The numbers that follow are not calculations or measurements: all are machine-learned estimates of what the specified method would give. Some random noise has been added.

The entry for a Cl(Si)-Ta(Si) pair in Si-I records the ML-hybrid DFT (HSE06) complex binding energy (neutral defects, isolated defects minus complex) as 2.0 eV.
Using ML-DFT (r2SCAN), we find that the relaxed interfacial work of separation for the interface between antimony (0001) and nickel monosilicide (111) containing Mg at a coverage of 0.86 ML (remark: not checked against measurements) is 1.0 J m⁻².
For the binding energy of the complex (isolated defects minus complex) for neutral pair from neutral constituents for the Nᵢ–Fᵢ center in indium phosphide, the ML-hybrid DFT (HSE06) value is 1.0 eV.
Q: What is the ML-DFT (r2SCAN) relaxed work of separation (cost per unit area of detaching the film, with the impurity on the more favourable face) for tungsten (110)/ditantalum boride (101) with 4.6 atoms of F per square nanometre between film and substrate (remark: not checked against measurements)? A: about 1.9 J m⁻².
Within ML-DFT (r2SCAN), the best-site segregation energy for a single As atom replacing Ge at an interface site in the cobalt disilicide (fluorite type)/germanium (110) stack (remark: an idealized interface) comes to -1.2 eV.
We consider the complex formed by tellurium-site selenium and the boron interstitial in CdTe (cadmium telluride), for which the ML-hybrid DFT (HSE06) complex binding energy (neutral defects, energy released on pairing) is about 0.9 eV.
In ML-DFT (r2SCAN), the dopant segregation energy (best interface site relative to the semiconductor interior, negative if the interface is preferred) associated with HfIr3 on silicon (001) with interstitial Mn at the interface (remark: an idealized interface) is -3.5 eV.
Note on the Pd adatom with Cu occupying one Te site as its nearest neighbour in ML molybdenum ditelluride: binding energy (neutral pair relative to its separate neutral parts, positive if bound) with ML-hybrid DFT (HSE06) is about 1.5 eV.
Here the interfacial segregation energy for the Sb_Si substitutional defect at the silicon (111) face beneath a layer of yttrium antimonide (rock salt) (remark: an idealized interface) is given by ML-DFT (r2SCAN) as -2.31 eV.
The value we adopt for the ML-DFT (r2SCAN) interfacial segregation energy (energy at the preferred interface site, taking the semiconductor interior as zero) of substitutional Bi at the interface that SiGe (001) forms with titanium (remark: an idealized interface) is -1.6 eV.
Density functional theory with ML-r2SCAN+rVV10 puts the relaxed work of separation for the copper (111)/palladium silicide (0001) stack with 1.2e15 atoms/cm² of B between the layers (remark: this method has passed no lab check, and failed one on pairs that react) at 2.5 J m⁻².
For a Te-for-S substitution paired with a Pt interstitial (Te(S)–Pt(i)) in 2H-molybdenum disulfide (#194), the ML-hybrid DFT (HSE06) binding energy (isolated defects minus complex) for neutral pair from neutral constituents is about 0.2 eV.
System: the (Mg_Si–Se_Ge) defect complex in zinc-blende Si0.5Ge0.5 (No. 216, alloy with ordered site occupancy); functional: ML-hybrid DFT (HSE06); pairing energy for neutral defects (> 0 is attractive): 2.6 eV.
In this work, the energy of segregation (dopant at the optimal interface site minus dopant in the semiconductor) for the Ag interstitial at the interface between amorphous Ta0.9Nb0.1O2.5 and silicon (001) (remark: an idealized interface; a learned potential made the glass) at the ML-DFT (r2SCAN) level is -0.6 eV.
Evaluating the relaxed work of adhesion for an interface holding O at a coverage of 2/3 ML between nickel (001) and yttrium fluoride (111) (remark: not checked against measurements) with ML-DFT (r2SCAN) gives 0.7 J m⁻².
